## Mg₂Al₆O₁₁ (I2₁3, No. 199)
ML-r2SCAN results
εs: 9

## Mg(0001) on Ta-ended TaN(10−12) (tungsten carbide structure)
ML-r²SCAN+rVV10 results
remark: this method failed a lab check
work of interfacial separation per unit area: 2.5 J m⁻²

## amorphous Si63Sr29Ta8 oxynitride with 30% N
ML-r2SCAN results
remark: a learned potential made the glass
predicted band gap Eg including band-tail states: 3.1 eV

## CeThO₄ (R-3m, No. 166), (01-12)-oriented surface
ML-r2SCAN results
E_vac − E_VBM: 6.3 eV

## C10H6BrN3S (P-1)
ML-r²SCAN+rVV10 results
bulk modulus K: 13 GPa

## Sn3O5Te (Pmn21)
ML-r²SCAN+rVV10 results
formation enthalpy: -1.5 eV per atom

## MgBeSe2 (P41212)
ML-HSE06 results
predicted VBM–CBM gap: 3.9 eV

## non-crystalline Sn₀.₇₁Ga₀.₁₆Si₀.₀₈Zn₀.₀₅O₁.₈₇
ML-r²SCAN+rVV10 results
remark: a learned potential made the glass
E_form: -1.9 eV per atom